Output of a DFT surrogate for materials that may not exist (not simulated directly).

formula  symmetry  case  functional  remark  result
crystalline TaC/Al$_2$O$_3$ interface, with 2 interfacial O atoms per nm²  -  -  ML-r2SCAN  a learned potential made the glass; this method failed a lab check  metal gate effective work function 4.9 eV
Y$_2$O$_3$–TiO$_2$–ZrO$_2$ glass (29 mol% Y$_2$O$_3$, 40 mol% TiO$_2$, 31 mol% ZrO$_2$)  -  -  ML-r²SCAN with HSE06's shift  a learned potential made the glass; this method failed a lab check  predicted optical gap E$_{opt}$ from Tauc extrapolation 4.5 eV
Sr$_2$PuZrF$_{12}$  P312  -  ML-r²SCAN+U  -  hole effective mass 42 m0
La$_5$In$_2$Sn$_2$  Cmce  (100) slab  ML-r2SCAN  -  workfunction 3.8 eV
Bi(0001) coating on CaWO$_4$(112) (scheelite type)  -  -  ML-r²SCAN+rVV10 with HSE06 band edges  -  φ$_{Bn}$ 1.3 eV
In$_{0.6875}$Ga$_{0.3125}$As$_{0.875}$Sb$_{0.125}$–AlSb heterointerface, pseudomorphic on Al$_{0.8125}$Ga$_{0.1875}$Sb(001)  -  -  ML-HSE06 + spin-orbit coupling  this method failed a lab check  CBM of the second layer relative to the first layer 1.4 eV
Li3W4O4(PO4)5  Cc  -  ML-r²SCAN+U  -  shear modulus G 44 GPa
Ta$_2$W$_2$As  I4/mmm  -  ML-r2SCAN  without LO-TO splitting  highest-frequency Γ mode without LO–TO splitting 229 cm^-1
monolayer SnS2 on Au(100)  -  -  ML-r²SCAN+rVV10  -  W$_{ad}$ (unrelaxed) 0.8 J/m2
Fe$_4$B$_6$S$_{15}$  R3  boron interstitial (B$_\text{i}$), in the growth environment that most promotes this defect  ML-r²SCAN with HSE06 band edges  further charges may be stable  formation energy (E$_F$ = E$_g$/2) 2.0 eV
EuGdAuTe$_3$  P2$_1$/m  -  ML-r²SCAN+rVV10  -  formation energy from the elements -1.3 eV per atom
Ag$_2$ZrAl  P$\bar{4}$2$_1$m  -  ML-r2SCAN  -  bulk modulus B$_0$ 115 GPa